Estimates, from a fitted model

For each compound: ML-estimated band gap [electron volts]; ML-estimated shear modulus [GPa]; ML-estimated melting point [kelvin]
Zr0.39SnGe0.61Se3 (#62) = 1.08, 16.2, 1000
Cl4In2O2Te = 3.14, 11.9, 720
TcP2.97N0.03 = 0.44, 114, 1700
Y1.21Ho0.79K0.3O2.92 = 5.50, 66, 2300
Al0.95Ga0.05As0.36Sb0.64 = 1.58, 34.5, 1300
Sc1.16Gd0.84Se3 = 1.19, 33.1, 1700
In2S3TeZn = 2.30, 19.6, 1300
Cs2AgBi0.76Sb0.24Br6 = 2.14, 8.9, 820